Machine-learning estimates, not calculations

ML-predicted HSE06 hybrid DFT run on sinoite (disilicon dinitride oxide), carbon substitutional on silicon next to a gallium substitutional on silicon (C_{Si}–Ga_{Si}) (remark: shallow levels aren't counted) finished: transition level above valence band (+1/0) = 0.2 eV
estimated HSE06 hybrid DFT run on HfSiO4 (I41/amd), La on Hf's site next to Zr on Hf's site (remark: shallow levels aren't counted) finished: transition level above valence band (0/-1) = 0.52 eV
ML-HSE06 hybrid DFT run on anatase titanium dioxide (I4_1/amd), silicon substitutional on titanium next to a copper interstitial defect (Si_{Ti}–Cu_{i}) (remark: shallow levels aren't counted) finished: transition level above valence band (+2/+1) = 2.13 eV
ML-predicted HSE06 hybrid DFT run on wurtzite zinc oxide (P6_3mc), carbon substitutional on oxygen next to a carbon substitutional on zinc (C_{O}–C_{Zn}) (remark: shallow levels aren't counted) finished: transition level above valence band (+2/+1) = 0.86 eV
ML-HSE06 hybrid DFT run on CuAu-I ordered InGaAs2 (P-4m2), silver substitutional on gallium next to a lithium interstitial defect (Ag_{Ga}–Li_{i}), chemically ordered alloy (remark: shallow levels aren't counted) finished: transition level above valence band (0/-1) = 0.08 eV
ML-predicted HSE06 hybrid DFT run on monoclinic hafnium oxide, boron substitutional on hafnium next to an iron interstitial defect (B_{Hf}–Fe_{i}) (remark: shallow levels aren't counted) finished: transition level above valence band (+2/+1) = 2.1 eV
ML-predicted HSE06 hybrid DFT run on bixbyite indium oxide (Ia-3), arsenic substitutional on indium next to an oxygen self-interstitial (As_{In}–O_{i}) (remark: shallow levels aren't counted) finished: transition level above valence band (+2/0) = 1.64 eV
surrogate HSE06 hybrid DFT run on 2H-aluminum nitride, barium substitutional on aluminum next to a nitrogen-on-aluminum antisite (Ba_{Al}–N_{Al}) (remark: shallow levels aren't counted) finished: transition level above valence band (-3/-4) = 5.14 eV
surrogate HSE06 hybrid DFT run on 4H-silicon carbide (P6_3mc), nitrogen substitutional on silicon next to a scandium substitutional on silicon (N_{Si}–Sc_{Si}) (remark: shallow levels aren't counted) finished: transition level above valence band (0/-1) = 2.39 eV
ML-estimated HSE06 hybrid DFT run on hexagonal La2O3 (P-3m1), Ge on La's site next to I on O's site (remark: shallow levels aren't counted) finished: transition level above valence band (+2/0) = 3.35 eV
surrogate HSE06 hybrid DFT run on monoclinic ZrO2 (P21/c), As on Zr's site next to Cl on O's site (remark: shallow levels aren't counted) finished: transition level above valence band (+2/0) = 3.07 eV
ML-HSE06 hybrid DFT run on β-Ga2O3 (C2/m), C on Ga's site next to Mg on Ga's site (remark: shallow levels aren't counted) finished: transition level above valence band (+1/0) = 0.99 eV
ML-HSE06 hybrid DFT run on diamond cubic silicon (Fd-3m), substitutional boron next to a vanadium interstitial defect (remark: shallow levels aren't counted) finished: transition level above valence band (+1/0) = 0.83 eV
ML-estimated HSE06 hybrid DFT run on diamond-cubic germanium (Fd-3m), substitutional arsenic next to a copper interstitial defect (As_{Ge}–Cu_{i}) (remark: shallow levels aren't counted) finished: transition level above valence band (+2/0) = 0.55 eV
ML-predicted HSE06 hybrid DFT run on wurtzite GaN (P63mc), Se on N's site next to a vacancy of Ga (remark: shallow levels aren't counted) finished: transition level above valence band (-1/-2) = 1.99 eV
ML-estimated HSE06 hybrid DFT run on rhombohedral lanthanum aluminate (R-3c), germanium substitutional on aluminum next to an iron interstitial defect (Ge_{Al}–Fe_{i}) (remark: shallow levels aren't counted) finished: transition level above valence band (+5/+4) = 0.29 eV